* orthorhombic Y3RuSb6 (Pmna, No. 53): ML-r2SCAN+rVV10 plasma energy ħω_p 3.19 eV
* TaIr3 on InGaP2(001): ML-DFT-r2SCAN interface energy per unit area 0.89 J/m^2
* amorphous Ni38Si46B16: ML-DFT-r2SCAN (remark: a learned potential made the glass; the modulus is about 15% above a fully relaxed glass's) Young's modulus 141 GPa
* Ta2Te3(20-1) contact on cubic TiO2(111): ML-r2SCAN+rVV10 with HSE06 band edges (remark: this method failed a lab check) n-type Schottky barrier 0.71 eV
* monoclinic Hf9SnRu3Au3 (Pm, No. 6): ML-DFT-r2SCAN average linear thermal expansivity at T = 300 K 8.3 ppm/K
* tetragonal Ba2Ni3ZnGe4 (P-4m2, No. 115): ML-DFT-r2SCAN predicted bandgap energy 0.00 eV
* triclinic Na4GeO4 (P-1, No. 2), Cr substitutional on Ge: ML-DD-RSH-CAM (remark: further charges may be stable) acceptor level (0/-) above E_v 5.76 eV
* a-Ca-Sb-Si (42 at.% Sb and 11 at.% Si, balance Ca): ML-r2SCAN with HSE06's shift (remark: a learned potential made the glass; this method failed a lab check) predicted Tauc gap 1.52 eV